Rough figures, taken from calculations and perturbed at random.

Within the approximate hybrid DFT (HSE06) approximation, the transition level below conduction band (0/-2) for S at the O position complexed with Hf at the Si position in low quartz (silicon dioxide) (remark: some electrons of Hf_Si–S_O(-2) may be the host's own; the host may rearrange around Hf_Si–S_O(-2)) takes the value 0.5 eV.
The approximate r2SCAN+rVV10 result for the work of separation of AuSn4(001) deposited on La2Pd2O5(100) (remark: this method failed a lab check: work of separation) is 1.3 J/m².
The predicted binding energy (positive if they attract) (between neutral defects) for F at the O position complexed with Al at the Zn position in zinc(II) oxide, using approximate hybrid DFT (HSE06), is -1.02 eV.
[approximate hybrid DFT (HSE06)] The migration barrier (in all three dimensions) for Ag_i diffusion in carbon (No. 227, diamond-cubic, neutral, unpaired electrons: 3) (remark: If the spin changes on the way, to 1 unpaired electrons, the barrier in r2SCAN could be as low as 4.51 eV; If the spin changes on the way, to 1 unpaired electrons, the barrier in HSE06 could be as low as 4.36 eV) is 5.8 eV.
Note on the Ge-on-Si(001) heterointerface: conduction band offset (Ge less Si) with approximate DFT (r2SCAN) is about 0.36 eV.
